crystal & symmetry & method & S-wave velocity V_S [km/s] \\
\hline
GaNi4Cr2 & C2/m & ML-r2SCAN & 3.13 \\
Sn2Hg3S7 & P6_3 & ML-r2SCAN+rVV10 & 1.62 \\